Estimated by a model fitted to DFT

{"compound": "ZrMo2(110) deposited on Ru(10-11)", "method": "surrogate r2SCAN+rVV10", "work of separation per unit area [J/m²]": 5.42}
{"compound": "Ag2SiS3(10-1) deposited on trigonal La2O3(0001)", "method": "surrogate r2SCAN+rVV10", "work of separation per unit area [J/m²]": 0.49}
{"compound": "I4/mmm Pt2Si(101) on P63/m Nb3Se4(11-20)", "method": "surrogate r2SCAN+rVV10", "work of separation per unit area [J/m²]": 1.24}
{"compound": "CrSb(0001) deposited on RbAgO(110)", "method": "surrogate r2SCAN+rVV10", "remark": "this method failed a lab check: work of separation", "work of separation per unit area [J/m²]": 1.59}
{"compound": "TaAs2(20-1) deposited on HfTe3(001)", "method": "surrogate r2SCAN+rVV10", "work of separation per unit area [J/m²]": 0.44}
{"compound": "Ti-terminated Ti5Si3(10−11)–Cu(001) interface", "method": "surrogate r2SCAN+rVV10", "remark": "this method has passed no lab check, and failed one on pairs that react", "interface separation energy [J/m²]": 3.3}
{"compound": "Na(110) deposited on Mo2GaC(10-12)", "method": "surrogate r2SCAN+rVV10", "work of separation per unit area [J/m²]": 1.38}
{"compound": "Cu2HgSiS4(010) deposited on Ag3PS4(010)", "method": "surrogate r2SCAN+rVV10", "work of separation per unit area [J/m²]": 0.67}
{"compound": "I4/mmm KAgO(110) on P2/c GdTaO4(010)", "method": "surrogate r2SCAN+rVV10", "work of separation per unit area [J/m²]": 0.52}
{"compound": "Ir(001) on Y-ended YB2(0001) (aluminium diboride structure)", "method": "surrogate r2SCAN+rVV10", "remark": "this method has passed no lab check, and failed one on pairs that react", "interface separation energy [J/m²]": 5.28}
{"compound": "Mo3Si(100) deposited on MgAu(100)", "method": "surrogate r2SCAN+rVV10", "work of separation per unit area [J/m²]": 2.91}
{"compound": "CoPt(101) deposited on AlB2-type YSi2(10-11)", "method": "surrogate r2SCAN+rVV10", "work of separation per unit area [J/m²]": 3.1}
{"compound": "Ag(100) deposited on Zr5Al3C(0001)", "method": "surrogate r2SCAN+rVV10", "work of separation per unit area [J/m²]": 2.57}
{"compound": "ErSb(100) deposited on MoB(001)", "method": "surrogate r2SCAN+rVV10", "work of separation per unit area [J/m²]": 2.13}
{"compound": "Ni3Sn4(001) deposited on Y2BiO2(001)", "method": "surrogate r2SCAN+rVV10", "work of separation per unit area [J/m²]": 2.39}
{"compound": "Yb(100) deposited on TaN(10-10) [P-6m2]", "method": "surrogate r2SCAN+rVV10", "work of separation per unit area [J/m²]": 2.37}